Formula  Functional  Remark  Result
amorphous Si55Al29Sc16 oxide  ML-hybrid DFT (HSE06)  a learned potential made the glass  estimated gap with tail states 5.6 eV
amorphous Ge9S91  ML-hybrid DFT (HSE06)  a learned potential made the glass  estimated band gap E_g excluding band-tail states 3.3 eV